trigonal KZnCrF$_6$ [P$\bar{3}$1c]
functional: ML-r2SCAN+U shifted to the HSE06 gap
refractive index at 589 nm (across c): 1.45

tetragonal Ba$_2$NiF$_6$ [I4/mmm]
functional: ML-r2SCAN+U shifted to the HSE06 gap
refractive index at 589 nm (across c): 1.59

trigonal SrOs$_2$O$_6$ [P$\bar{3}$1m]
functional: ML-r2SCAN shifted to the HSE06 gap
refractive index at 589 nm (across c): 3.00

RbNaTcF6 [P-31c]
functional: ML-r2SCAN shifted to the HSE06 gap
refractive index at 589 nm (across c): 1.44

tetragonal CrGeRuO$_6$ [P4$_2$nm]
functional: ML-r2SCAN+U shifted to the HSE06 gap
refractive index at 589 nm (across c): 3.04

rhombohedral CsInAl$_2$I$_8$ [R$\bar{3}$]
functional: ML-r2SCAN+rVV10 shifted to the HSE06 gap
refractive index at 589 nm (across c): 2.10

rhombohedral Na$_2$TlKBr$_6$ [R3]
functional: ML-r2SCAN+rVV10 shifted to the HSE06 gap
refractive index at 589 nm (across c): 1.98

trigonal Nb$_3$SeFBr$_3$At$_3$ [P3m1]
functional: ML-r2SCAN+rVV10 shifted to the HSE06 gap
refractive index at 589 nm (across c): 2.90

tetragonal Ca$_4$Ta$_2$V$_2$Fe$_2$W$_2$O$_{21}$ [I$\bar{4}$]
functional: ML-r2SCAN+U shifted to the HSE06 gap
refractive index at 589 nm (across c): 2.32

Cr2(SO4)3 [R-3]
functional: ML-r2SCAN+U shifted to the HSE06 gap
refractive index at 589 nm (across c): 1.74

Cs4PbF6 [R-3c]
functional: ML-r2SCAN shifted to the HSE06 gap + spin-orbit coupling
refractive index at 589 nm (across c): 1.60

rhombohedral Cs$_4$ZnBi$_2$ [R$\bar{3}$m]
functional: ML-r2SCAN+rVV10 shifted to the HSE06 gap
refractive index at 589 nm (across c): 2.80

tetragonal LaPaN$_2$Te [I4mm]
functional: ML-r2SCAN shifted to the HSE06 gap
refractive index at 589 nm (across c): 3.56

tetragonal ordered Cs$_{0.5}$Rb$_{0.5}$InBr$_4$ [I$\bar{4}$]
functional: ML-r2SCAN+rVV10 shifted to the HSE06 gap
refractive index at 589 nm (across c): 1.81

KCs2InF6 [R-3]
functional: ML-r2SCAN+rVV10 shifted to the HSE06 gap
refractive index at 589 nm (across c): 1.48

hexagonal K$_2$MnF$_6$ [P6$_3$mc]
functional: ML-r2SCAN+U shifted to the HSE06 gap
refractive index at 589 nm (across c): 1.56

trigonal RbMnScCl$_6$ [P312]
functional: ML-r2SCAN+U+rVV10 shifted to the HSE06 gap
refractive index at 589 nm (across c): 1.72

tetragonal RbTaCl$_2$F$_4$ [P4$_2$/mcm]
functional: ML-r2SCAN shifted to the HSE06 gap
refractive index at 589 nm (across c): 1.60

tetragonal CuBe$_{30}$NiS$_{32}$ [P4/mmm]
functional: ML-r2SCAN+U shifted to the HSE06 gap
refractive index at 589 nm (across c): 2.31

Ca2MnTe2F2 [P42/nmc]
functional: ML-r2SCAN+rVV10 shifted to the HSE06 gap
refractive index at 589 nm (across c): 2.70

trigonal NaLaBePo$_3$ [P3$_1$]
functional: ML-r2SCAN+rVV10 shifted to the HSE06 gap
refractive index at 589 nm (across c): 3.58

hexagonal ordered WSe$_{0.5}$S$_{1.5}$ [P$\bar{6}$m2]
functional: ML-r2SCAN+rVV10 shifted to the HSE06 gap
refractive index at 589 nm (across c): 4.53

Rb2MnI2Cl2 [I4/mmm]
functional: ML-r2SCAN+rVV10 shifted to the HSE06 gap
refractive index at 589 nm (across c): 1.85

Cs₂YLuSe₄ [P3̄m1]
functional: ML-r2SCAN+rVV10 shifted to the HSE06 gap
refractive index at 589 nm (across c): 2.42